Rough figures, taken from calculations and perturbed at random

Crystal & System & Theory & Remark & Energy barrier for migration along [0 0 1] [eV] \\
\hline
polar orthorhombic HfO₂ & diffusion of interstitial Fe, +3 charge state, unpaired electrons: 1 & approximate hybrid DFT (HSE06) & If the spin changes on the way, to 5 unpaired electrons, the barrier in r2SCAN could be as low as 2.20 eV; If the spin changes on the way, to 5 unpaired electrons, the barrier in HSE06 could be as low as 2.04 eV; If the spin changes on the way, to 3 unpaired electrons, the barrier in r2SCAN in the smaller cell could be as low as 2.30 eV & 3.42 \\